Typical ML-estimated elastic stiffness constant C11 of Fe2.925Ca0.0729Sr0.0081Mg0.069Al1.9Si3O12: 340 gigapascals

Using Pr0.7Er0.3Ir2Ga2? Its ML-estimated stiffness coefficient C11 is 196 GPa.

AlIn2Sb3 is characterized by a room-temperature ML-estimated C11 of 84 GPa.

Inset: ZrCo3; ML-estimated elastic constant C11 = 207 gigapascals.

The ML-estimated elastic constant C11 associated with K3Ca3NiF11 is 130 GPa.